cadmium hafnate (space group R-3), (10-11) surface plane by ML-DFT (r2SCAN) => predicted band gap at the surface 3.10 eV
BP (space group P63mc), (10-10) surface by ML-DFT (r2SCAN) => predicted band gap at the surface 0.39 eV
ZrDy<sub>2</sub>S<sub>5</sub> (space group Pnma), (110) surface plane by ML-DFT (r2SCAN) (remark: 4f levels left out) => predicted band gap at the surface 1.46 eV
NdLi<sub>3</sub>As<sub>2</sub> (space group P-3m1), (01-12) surface plane by ML-DFT (r2SCAN) (remark: 4f levels left out) => predicted band gap at the surface 0.50 eV
Nb<sub>4</sub>LaKO<sub>12</sub> (space group Pmc2<sub>1</sub>), (010) surface plane by ML-DFT (r2SCAN) => predicted band gap at the surface 2.59 eV
Zn<sub>2</sub>SrAs<sub>2</sub> (space group P-3m1), (10-12) surface plane by ML-DFT (r2SCAN) => predicted band gap at the surface 0.78 eV
SrAgVO4 (space group P4/nmm), (101) surface by ML-DFT (r2SCAN) => predicted band gap at the surface 2.23 eV
YBO3 (space group Pnma), (101) surface by ML-DFT (r2SCAN) => predicted band gap at the surface 4.98 eV
olivine iron silicon sulfide, (001) surface plane by ML-DFT (r2SCAN) => predicted band gap at the surface 0.53 eV
Ga<sub>2</sub>MgGeP<sub>4</sub> (space group I-42m), (001) surface plane by ML-DFT (r2SCAN) => predicted band gap at the surface 1.25 eV
AuOF (space group P4/nmm), (101) surface by ML-DFT (r2SCAN) => predicted band gap at the surface 0.99 eV
antimony trisulfide (space group C2/m), (010) surface plane by ML-r2SCAN+rVV10 => predicted band gap at the surface 1.21 eV
BaF3K(001) slab (space group P21/c) by ML-DFT (r2SCAN) => predicted band gap at the surface 6.19 eV
W<sub>4</sub>Lu<sub>2</sub>O<sub>15</sub> (space group P2<sub>1</sub>/c), (010) surface plane by ML-DFT (r2SCAN) => predicted band gap at the surface 4.02 eV
BeCd3Se4O16 (space group P1), (01-1) surface by ML-DFT (r2SCAN) => predicted band gap at the surface 2.87 eV
ZnLu<sub>2</sub>SbNCl<sub>4</sub>O<sub>3</sub> (space group P-1), (110) surface plane by ML-DFT (r2SCAN) => predicted band gap at the surface 2.87 eV